Task: estimate the ML-r2SCAN+rVV10 result for cubic LaSe(100) with a rhombohedral NaRhO₂(10-14) overlayer (remark: this method failed a lab check).
Answer: interface separation energy 1.91 J/m²

Q: What does ML-r2SCAN+rVV10 give for P63/mmc NiAs(10-10) on Pbcn V2C(110) (remark: this method failed a lab check)?
A: The interface separation energy is 3.99 J/m².

Q: What does ML-r2SCAN+rVV10 give for rhombohedral RbSmO₂(0001) with a rhombohedral Bi₄Se₃(0001) overlayer (remark: this method failed a lab check)?
A: The interface separation energy is 0.32 J/m².

Q: What does ML-r2SCAN+rVV10 give for cubic AlP(110) with a face-centered cubic Pb(100) overlayer (remark: this method failed a lab check)?
A: The interface separation energy is 0.67 J/m².

Task: estimate the ML-r2SCAN+rVV10 result for CsCl-type TiRe(110) with a B1 MgO(100) overlayer (remark: this method failed a lab check).
Answer: interface separation energy 1.32 J/m²

Q: What does ML-r2SCAN+rVV10 give for cubic GaP(100) with a body-centered cubic Na(110) overlayer (remark: this method failed a lab check)?
A: The interface separation energy is 1.21 J/m².

Task: estimate the ML-r2SCAN+rVV10 result for tetragonal TaP(101) with a tetragonal SrMoO₄(101) overlayer (remark: this method failed a lab check).
Answer: interface separation energy 1.12 J/m²

Q: What does ML-r2SCAN+rVV10 give for β-TeO₃(0001) with a rhombohedral KErTe₂(0001) overlayer, fit 2 (remark: this method failed a lab check)?
A: The interface separation energy is 1.57 J/m².